Surrogate-model predictions

Hf0.5Zr0.5O2 in hafnia's polar orthorhombic form, with Hf and Zr in alternate (001) planes, nearest-neighbor pair of an extra, interstitial Cr atom and Ga in place of one O atom / estimated HSE06 (remark: shallow levels aren't counted) / +3/+2 ionization level above the VBM 2.6 eV